ordered AgInTe1.5S0.5 in C2, #5 | ML-r2SCAN+rVV10 and r2SCAN | maximum harvesting FOM (e_31,f)²/(ε_0ε_r) 0.47 GPa
In7GeIrO8 in F-43m, #216 | ML-r²SCAN | maximum harvesting FOM (e_31,f)²/(ε_0ε_r) 3.02 GPa
Ga3PTeSe2 in Cm, #8 | ML-r2SCAN+rVV10 and r2SCAN | maximum harvesting FOM (e_31,f)²/(ε_0ε_r) 0.28 GPa
Ti4Ir5Sb5 in I-4, #82 | ML-r²SCAN | maximum harvesting FOM (e_31,f)²/(ε_0ε_r) 3.26 GPa